These calculated values have been blurred a little, so none is exact.

If you need the migration barrier (in all three dimensions) for migration of the potassium interstitial in diamond-cubic carbon (q=+1), approximate HSE06 gives about 3.2 eV.
The approximate r2SCAN number for the lowest energy found relative to the nearest pair (charge +2, 4.74 Å apart) of substitutional chlorine on the sulfur site neighboring substitutional chlorine on the sulfur site in tungstenite (tungsten disulphide) (P63/mmc, no. 194) (remark: Cl_S–Cl_S(+2) has its parts in two layers) is 0.00 eV.
The partition energy (inside Al0.25Ga0.75As less inside GaAs) that approximate r2SCAN assigns to O in place of As at the interface of Al0.25Ga0.75As on GaAs(001) (1.56×10¹⁴ per cm²) is about -0.46 eV.
The binding energy (positive if they attract) (B_C(0) + B_Si(-1) → B_C–B_Si(-1)) that approximate HSE06 assigns to B on C's site next to B on Si's site in 4H-SiC (P63mc) is 1.02 eV.
The approximate HSE06 with spin–orbit coupling data give the hole barrier from the first layer into the second for In0.5Al0.5P/In0.25Ga0.75P on GaAs(110) as about -0.2 eV.
If approximate r2SCAN is used for a nitrogen-on-oxygen antisite neighboring substitutional boron on the silicon site in sinoite (disilicon dinitride oxide), the resulting binding energy (positive if they attract) (B_Si(0) + N_O(+1) → B_Si–N_O(+1)) is about 1.16 eV.
In approximate r2SCAN, the binding energy (positive if they attract) (Nb_Hf(-1) + S_O(-1) → Nb_Hf–S_O(-2)) associated with substitutional sulfur on the oxygen site neighboring substitutional niobium on the hafnium site in monoclinic hafnia (P21/c, no. 14) (remark: some electrons of Nb_Hf–S_O(-2) may be the host's own; a level of Nb_Hf–S_O may be missing) is about 0.11 eV.
What does approximate r2SCAN+rVV10 with HSE06 band edges give for the hole barrier from the lower sheet into the upper of PtTeSe on MoSSe (remark: this method failed a lab check: barrier for holes)? about 0.39 eV.
If you need the free energy of segregation to grain boundaries for the Au host with Hg solute at T = 650 K, approximate r2SCAN gives -0.2 eV.
The approximate r2SCAN result for the solute-vacancy binding energy (positive if they attract) of Pd migration by the vacancy mechanism in W (Im-3m, bcc, on W's site, paired with a vacancy of W) is 0.6 eV.
